crystal	space group	theory	bulk modulus [GPa]
monoclinic EuPbI4	P2/m	ML-r²SCAN+U+rVV10	14.0
monoclinic Na4Ca2MgSi2N6	C2/m	ML-r2SCAN meta-GGA	89
rhombohedral NdCuO3	R-3c	ML-r²SCAN+U	184
orthorhombic Y5Ge2Be2	Cmce	ML-r2SCAN meta-GGA	64
ScIrIn11	C2/m	ML-r2SCAN meta-GGA	58
Mg2Pd5Pt4	P-1	ML-r2SCAN meta-GGA	180
rhombohedral SrMnF6	R-3m	ML-r²SCAN+U	68
orthorhombic Ca9HfAl10Rh8	Cmcm	ML-r2SCAN meta-GGA	70
monoclinic MoO(SeO4)	P21/m	ML-r²SCAN+U	37.2
Sr2Zn3In4Ga	P-4m2	ML-r2SCAN meta-GGA	50.4
triclinic C16H13ClO2	P1	ML-r²SCAN+rVV10	11.7
Pt4Bi3Sb5	P1	ML-r2SCAN meta-GGA	106
triclinic Au2PSe5	P1	ML-r²SCAN+rVV10	20.8
Y4FeCo6Ir	Pmm2	ML-r2SCAN meta-GGA	114
monoclinic MgGeN2	C2/c	ML-r2SCAN meta-GGA	164
Hf2TaO2N	Amm2	ML-GGA-PBEsol	258
tetragonal K2Mn2Fe3F17	P4/mbm	ML-r²SCAN+U	62
triclinic ZnGaSbTe	P-1	ML-r²SCAN+rVV10	50.8
orthorhombic Sr2CdZrS5	Cmc21	ML-r2SCAN meta-GGA	45.9
orthorhombic Sc4GeCO	Cmcm	ML-r2SCAN meta-GGA	119
monoclinic Y8Ag2Ga	C2/m	ML-r2SCAN meta-GGA	51.5
triclinic BaSr3AlCo3P8O28	P-1	ML-r²SCAN+U	73
hexagonal Ni2Pt3Au40	P63mc	ML-r2SCAN meta-GGA	159
trigonal La2Pd3PtS6	P-3m1	ML-r2SCAN meta-GGA	86